Estimates, from a fitted model

For each compound: ML-estimated static dielectric constant; ML-estimated optical dielectric constant
tetragonal barium titanium tin oxide (Ba2TiSnO6) (I4/m, no. 87), 29 4.64
SmY7O12, 13 3.61
Sr5Zr4Se13, 47 8.5
barium lanthanum tantalum oxide (Ba2LaTaO6), 40 4.33
Ge1 Ta1 Te6 Tm1, 24 13.5
Cu3As0.15Sb0.85S4, 13 9.9
terbium titanium niobium oxide (TbTiNbO6), 28 4.86
indium chloride (InCl3), 6.4 3.16